Machine-learning estimates, not calculations

SiC in F-43m, Mg migration by the interstitial mechanism, 3C, charge +2 by ML-estimated r²SCAN => migration barrier 2.51 eV